Q: What does ML-r2SCAN+D3 give for melt-quenched amorphous Ga40As17S43 (at.%) (remark: a learned potential made the glass)?
A: The formation energy is -0.56 eV/atom.

Q: What does ML-HSE06 give for P12H22O4Pb (P-1)?
A: The predicted band gap is 3.84 eV.

Q: What does ML-HSE06+SOC give for the AlAs1−xSbx (x = 0.25)–In0.4375Al0.3125Ga0.25P heterointerface, pseudomorphic on InAs(001) (remark: this method failed a lab check)?
A: The hole barrier from the first layer into the second is 0.18 eV.

Q: What does ML-r2SCAN give for Mg6Zr2N6ClF (Fm-3m) (remark: without LO-TO splitting)?
A: The top optical phonon is 700 cm⁻¹.